Surrogate-model predictions

[ML-HSE06] monoclinic HfO2 [P21/c], Re_Hf-N_i pair: binding energy (positive if they attract) (Re_Hf(0) + N_i(-3) → Re_Hf–N_i(-3)) = 0.58 eV
[ML-estimated HSE06] silicon, one Mg atom in place of a host Si atom and an extra Si atom between lattice sites on neighbouring sites: binding energy in the neutral charge state = 3.69 eV
[ML-estimated HSE06] rutile (TiO2), complex of Ga substituting for O and substitutional Sc on the Ti site at nearest-neighbour separation: binding energy (positive if they attract) (between neutral defects) = 2.26 eV
[ML-estimated HSE06] wurtzite AlN, phosphorus substituting for aluminum beside a manganese atom occupying an aluminum site: complex binding energy, Mn_Al(0) + P_Al(+2) → Mn_Al–P_Al(+2) = 0.23 eV
[ML-predicted r2SCAN] La2O3 [P-3m1], C on O moving with a neighbouring V_O with charge +2, hexagonal: hopping barrier for long-range diffusion = 1.04 eV
[ML-predicted HSE06] rhombohedral LaAlO3, Sn-on-Al substitution next to the Be-on-Al substitution (remark: shallow levels aren't counted): +2/+1 charge-state transition energy above the VBM = 0.42 eV
[surrogate HSE06] monoclinic ZrO2, P_O-V_Zr complex: pair binding energy at total charge -1 = 5.05 eV
[ML-predicted r2SCAN] SiO2 [P3221], vacancy-mediated Se_O (V_O partner) with charge +2, α-quartz: migration barrier = 3.86 eV
[surrogate HSE06] 3C-SiC [F-43m], single F interstitial in the first coordination shell of the B-on-Si substitution (remark: shallow levels aren't counted): CBM-referenced depth of ε(0/-2) = 0.16 eV
[ML-HSE06] α-Al2O3, Cl_O + V_O complex [-1]: kinetic barrier to long-range diffusion = 5.34 eV
[estimated HSE06] β-Si3N4, B on the Si sublattice and substitutional Be on the Si site on neighbouring sites: binding energy for all-neutral constituents = 0.95 eV
[ML-HSE06] zinc-blende GaAs, Mn_Ga substitution paired with O replacing an As atom: fixed-charge binding energy for Mn_Ga(-1) + O_As(0) → Mn_Ga–O_As(-1) = 0.73 eV